| compound | theory | remark | result |
|---|---|---|---|
| InP/GaAs₁₋ₓSbₓ (x = 0.4375) interface, pseudomorphic on InP(001) | ML-HSE06 + SOC | this method failed a lab check | conduction band offset (GaAs₀.₅₆₂₅Sb₀.₄₃₇₅ relative to InP) 0.10 eV |
| Mo₂GaC (0001) deposited on BeF₂ (101̄0) | ML-r2SCAN+rVV10 | this method failed a lab check | work of separation 1.31 J/m2 |
| BaO (001) (rock salt type)/TiAl (101) interface | ML-r2SCAN+rVV10 | this method failed a lab check | work of separation 1.20 J/m2 |
| amorphous Si₀.₈₄Ga₀.₁₆O₀.₆₇₈N₀.₈₂₈ | ML-r2SCAN+rVV10 | a learned potential made the glass | modulus of elasticity in tension 164 GPa |